We used a machine-learned model to estimate what the named method would give for every value below; these are not calculations or measurements. Some random noise has been added.

Our ML-predicted HSE06 estimate of the defect-pair binding energy (all species neutral, positive for attraction) for a single O atom replacing F paired with the N_F substitutional defect at nearest-neighbour distance in CaF2 is 3.05 eV.
According to ML-predicted HSE06, the pair binding energy for litharge-type SnO with an extra Nb atom between lattice sites sitting right next to the Mn-on-Sn substitution (remark: all defects neutral) equals about 2.2 eV.
The binding energy (energy released when two neutral defects form a neutral pair) for an interstitial Au atom captured by the P monovacancy in zinc-blende GaP, according to ML-predicted HSE06, is about 4.6 eV.
In the case of Mn on the Mo sublattice adjacent to Pd occupying one Mo site in bulk 2H-MoS2, the neutral complex binding energy from ML-predicted HSE06 is about 0.76 eV.
ML-predicted HSE06 predicts the pair binding energy (neutral charge states, negative if unbound) for Si at a site normally held by O and one Si atom in place of a host O atom in adjacent positions in the bixbyite Sc2O3 lattice to be 0.24 eV.
ML-predicted HSE06 | a complex of Pd at an interstitial site and Ge substituting for Zn at nearest-neighbour separation in ZnO | defect binding energy (pair and separate parts all uncharged, positive means bound) | 0.60 eV
ML-predicted HSE06 complex binding energy (sum of the two neutral formation energies minus that of the neutral pair) for a complex of the Cu monovacancy and one Ni atom in place of a host Cu atom at nearest-neighbour separation in Cu2O (Pn-3m): about 1.4 eV.
We report the ML-predicted HSE06 defect-defect binding energy for the Ta_i defect and one vanadium atom in place of a host Al atom on neighbouring sites in LaAlO3 (R-3c) (remark: all defects neutral) as 3.02 eV.
The short answer is that the ML-predicted HSE06 neutral binding energy (referenced to the two isolated neutral defects, positive if pairing is favoured) for one Ti atom in an interstitial position in the first coordination shell of a single F atom replacing As in InGaAs2 (P-4m2) is 1.2 eV.
For GeO2 (P3121) containing the Co-on-Ge substitution and an interstitial Nb atom as nearest neighbours, we find the ML-predicted HSE06 pair binding strength (energy by which the neutral pair lies below its separate neutral constituents) to be about 6.3 eV.
The entry for interstitial Au next to Fe on a host lattice site in diamond records the ML-predicted HSE06 neutral-pair binding energy (positive when the pair is more stable than its separate neutral parts) as 4.1 eV.
ML-predicted HSE06 neutral-state binding energy for C occupying one Zr site in the first coordination shell of Mg substituting for Zr in ZrO2 (P21/c): 0.92 eV.
For interstitial Ru adjacent to Ge on the Ti sublattice in rutile TiO2, the ML-predicted HSE06 neutral-state binding energy is 0.3 eV.
We report the ML-predicted HSE06 association energy (energy released on pairing, with all species neutral) for tetragonal SrTiO3 with one Co atom in place of a host Sr atom sitting right next to one C atom in place of a host O atom as 3.1 eV.
The ML-predicted HSE06 binding energy (drop in energy from two distant neutral defects to one neutral pair) for the nearest-neighbour pair of Sr substituting for Zr and the Zr_i defect in monoclinic ZrO2 is 6.6 eV.
